| compound | functional | remark | barrier height Φ_Bn [eV] |
|---|---|---|---|
| Au3Cu in contact with H-terminated diamond(001) | ML-r2SCAN with HSE06 band edges | this method failed a lab check | 4.91 |